According to ML-r2SCAN, a (001)-oriented surface of tetragonal AgHg2BS4 in I-42m has a γ_surf of 0.26 J m-2.
According to ML-r²SCAN+rVV10, a (310)-oriented surface of orthorhombic AgBi2ScS5 in Cmc2_1 has a γ_surf of 0.56 J m-2.
According to ML-r2SCAN, a (100)-oriented surface of cubic Ac2GeO4 in Fd-3m has a γ_surf of 0.43 J m-2.
According to ML-r2SCAN, a (11-21)-oriented surface of hexagonal Zr3S4Si2 in P-62m has a γ_surf of 0.82 J m-2.
According to ML-r2SCAN, a (112)-oriented surface of tetragonal ScPd2B2 in I4/mmm has a γ_surf of 1.54 J m-2.
At the ML-r2SCAN level, a (010)-oriented surface of monoclinic AgCd2BiSe4 in Cm shows a γ_surf of 0.30 J m-2.
At the ML-r2SCAN level, a (101)-oriented surface of orthorhombic Zr3AsSe in Pnma shows a γ_surf of 1.18 J m-2.
At the ML-r²SCAN+rVV10 level, the (100) surface of Rb2ZnSnS4 in I-4 shows a γ_surf of 0.42 J m-2.
At the ML-r2SCAN level, a (11-21)-oriented surface of hexagonal LiTi2SiO2 in P6_3/mmc shows a γ_surf of 1.27 J m-2.
According to ML-r²SCAN+rVV10, a (001)-oriented surface of monoclinic Nd4Zn3Sb8 in Pm has a γ_surf of 0.86 J m-2.
At the ML-r2SCAN level, a (111)-oriented surface of monoclinic Ba6Ca7 in C2/m shows a γ_surf of 0.38 J m-2.
At the ML-r²SCAN+rVV10 level, a (010)-oriented surface of monoclinic Cu2ScAlTe2S2 in C2 shows a γ_surf of 0.55 J m-2.
At the ML-LDA level, a (001)-oriented surface of monoclinic MgGeN2 in Pc shows a γ_surf of 2.02 J m-2.
At the ML-r2SCAN level, a (10-14)-oriented surface of rhombohedral NdBO3 in R-3c shows a γ_surf of 0.82 J m-2.
At the ML-r²SCAN+rVV10 level, a (102)-oriented surface of tetragonal Ag2MgF4 in P4_122 shows a γ_surf of 0.72 J m-2.
At the ML-r2SCAN level, the (0001) surface of La3YMn2Si2Tc in P3m1 shows a γ_surf of 0.82 J m-2.
According to ML-r2SCAN, a (0001)-oriented surface of trigonal Dy4Be3Al3As9 in P-3m1 has a γ_surf of 0.49 J m-2.
At the ML-r²SCAN+rVV10 level, a (110)-oriented surface of tetragonal KBa3Hf2Nb2O12 in P-4m2 shows a γ_surf of 1.52 J m-2.
At the ML-r²SCAN+rVV10 level, the (010) surface of AgGe3Cr4 in Cmmm shows a γ_surf of 1.25 J m-2.
According to ML-r²SCAN+rVV10, a (011)-oriented surface of orthorhombic GeSeS3 in Pna2_1 has a γ_surf of 0.20 J m-2.
According to ML-r2SCAN, a (10-10)-oriented surface of hexagonal Sn2Os3C in P-6m2 has a γ_surf of 1.32 J m-2.
At the ML-r2SCAN level, a (0001)-oriented surface of trigonal Rb3Na2PbF9 in P-3m1 shows a γ_surf of 0.37 J m-2.
According to ML-r2SCAN, a (321)-oriented surface of cubic Ru6TcAu in Pm-3 has a γ_surf of 2.55 J m-2.
According to ML-r2SCAN, a (110)-oriented surface of monoclinic Th4Cu7Ag4Au5 in Pm has a γ_surf of 1.23 J m-2.
According to ML-r2SCAN, the (010) surface of In3AuSe3 in Pnnm has a γ_surf of 0.32 J m-2.
According to ML-r2SCAN, the (100) surface of Ti4Nb8ZnCr7 in Imm2 has a γ_surf of 2.21 J m-2.
At the ML-r2SCAN level, a (001)-oriented surface of tetragonal NaAc(CN2)2 in I422 shows a γ_surf of 0.71 J m-2.
At the ML-r2SCAN level, a (0001)-oriented surface of hexagonal CaNi2B in P6_222 shows a γ_surf of 1.42 J m-2.
At the ML-PBEsol level, a (10-11)-oriented surface of hexagonal Nb3Ti2Si3 in P6_3/mcm shows a γ_surf of 2.55 J m-2.
At the ML-LDA level, a (21-31)-oriented surface of hexagonal CaZn5 in P6/mmm shows a γ_surf of 1.27 J m-2.
At the ML-r2SCAN level, a (011)-oriented surface of triclinic Li6MnB2SO6 in P-1 shows a γ_surf of 0.53 J m-2.
According to ML-r2SCAN, the (211) surface of TiO2 in Pbca has a γ_surf of 1.05 J m-2.